CaO13Sc4Si3 (space group P63, hexagonal) / ML-r²SCAN (remark: without LO-TO splitting) / highest optical phonon frequency at Γ 1059 1/cm
BaSi6 contact on Ga2AsP(001) / ML-r²SCAN / interfacial energy σ -0.51 J m-2